Calculated results with some random noise added

formula & symmetry & case & functional & remark & result \\
\hline
monoclinic HfO2 & P21/c & W on Hf's site next to a vacancy of O & approximate HSE06 & - & binding energy (positive if they attract) (W_Hf(0) + v_O(0) → W_Hf–v_O(0)) 0.52 eV \\
4H-SiC & P63mc & Ti on Si's site next to interstitial N & approximate HSE06 & Ti_Si–N_i can rearrange into a lower defect; N_i can rearrange into a lower defect & binding energy (positive if they attract) (Ti_Si(0) + N_i(+1) → Ti_Si–N_i(+1)) 0.77 eV \\